* Ru (0001)/NbO (110): ML-r2SCAN+rVV10 (remark: this method failed a lab check) reversible work per unit area to separate the interface into two free surfaces 3.77 J m⁻²
* Au(001) on Si-ended Mo3Si(110) (A15 structure): ML-r2SCAN+rVV10 (remark: this method failed a lab check) reversible work per unit area to separate the interface into two free surfaces 2.76 J m⁻²
* Mo(110) on LiGaO2(100) (β-NaFeO2 structure): ML-r2SCAN+rVV10 (remark: this method failed a lab check) reversible work per unit area to separate the interface into two free surfaces 2.51 J m⁻²
* Fe(110) on KBr(001) (rock salt structure): ML-r2SCAN+rVV10 (remark: this method failed a lab check) reversible work per unit area to separate the interface into two free surfaces 0.50 J m⁻²
* Sn(100) on MgF2(100) (rutile structure): ML-r2SCAN+rVV10 (remark: this method failed a lab check) reversible work per unit area to separate the interface into two free surfaces 0.22 J m⁻²
* Pd (111)/Ti-terminated Ti2GaC (0001): ML-r2SCAN+rVV10 (remark: this method failed a lab check) reversible work per unit area to separate the interface into two free surfaces 5.65 J m⁻²
* CoAl (110)/PdCoO2 (01−11): ML-r2SCAN+rVV10 (remark: this method failed a lab check) reversible work per unit area to separate the interface into two free surfaces 2.84 J m⁻²
* Pd (111)/LiCl (110): ML-r2SCAN+rVV10 (remark: this method failed a lab check) reversible work per unit area to separate the interface into two free surfaces 0.73 J m⁻²
* Li (110)/B-terminated ScB2 (0001): ML-r2SCAN+rVV10 (remark: this method failed a lab check) reversible work per unit area to separate the interface into two free surfaces 3.93 J m⁻²
* Mo (110)/Al-terminated Nb2AlC (0001): ML-r2SCAN+rVV10 (remark: this method failed a lab check) reversible work per unit area to separate the interface into two free surfaces 4.45 J m⁻²
* Pd (001)/TiAl-terminated Ti3AlN (001): ML-r2SCAN+rVV10 (remark: this method failed a lab check) reversible work per unit area to separate the interface into two free surfaces 4.93 J m⁻²
* Pt (001)/MgB-terminated MgB2 (10−14): ML-r2SCAN+rVV10 (remark: this method failed a lab check) reversible work per unit area to separate the interface into two free surfaces 4.25 J m⁻²
* Fe (110)/B2O3 (01−11): ML-r2SCAN+rVV10 (remark: this method failed a lab check) reversible work per unit area to separate the interface into two free surfaces 0.71 J m⁻²
* Tl(0001) on CaF2(111) (fluorite structure): ML-r2SCAN+rVV10 (remark: this method failed a lab check) reversible work per unit area to separate the interface into two free surfaces 0.28 J m⁻²
* RuAl (110)/La2SiO5 (−101): ML-r2SCAN+rVV10 (remark: this method failed a lab check) reversible work per unit area to separate the interface into two free surfaces 1.17 J m⁻²
* Zn(0001) on K-ended KMgF3(001) (cubic perovskite structure): ML-r2SCAN+rVV10 (remark: this method failed a lab check) reversible work per unit area to separate the interface into two free surfaces 0.28 J m⁻²